These calculated values have been blurred a little, so none is exact

Compound	Space group	Case	Theory	Remark	Result
germanium	-	Sn_Ge substitution beside Al substituting for Ge	approximate HSE06	-	binding energy for all-neutral constituents -0.13 eV
α-Al2O3	R-3c	interstitial O in the first coordination shell of the Y_Al substitutional defect	approximate HSE06	-	transition level above valence band (+2/+1) 0.45 eV
monoclinic HfO2	P21/c	nearest-neighbour configuration of interstitial H and Sn on the Hf sublattice	approximate HSE06	-	energy lowering upon pairing, Sn_Hf(-2) + H_i(-1) → Sn_Hf–H_i(-3) 0.11 eV
crystalline InGaZnO4, with Ga and Zn ordered in rows	-	F-on-O substitution next to a single F interstitial	approximate HSE06	F_i can rearrange into a lower defect	binding energy (positive if they attract) (F_O(+1) + F_i(-1) → F_O–F_i(0)) 0.93 eV
wurtzite AlN	-	Ga_Al-S_N pair	approximate HSE06	-	pair binding energy at total charge -1 0.2 eV
baddeleyite (ZrO2)	-	Ge_Zr-Sc_Zr complex	approximate HSE06	-	transition level below conduction band (0/-1) 3.94 eV
silicon	-	complex of Se on the Si site and interstitial Si	approximate HSE06	Se_Si–Si_i(0) has rearranged away from the named sites	neutral binding energy 4.11 eV
SrTiO3	I4/mcm	Pd interstitial, q = +2, tetragonal	approximate r2SCAN	-	kinetic barrier to long-range diffusion (in all three dimensions) 2.78 eV
SiC	F-43m	tantalum migration by the interstitial mechanism, 3C, charge +4, unpaired electrons: 1	approximate r2SCAN	-	rate-limiting migration barrier (in all three dimensions) 1.87 eV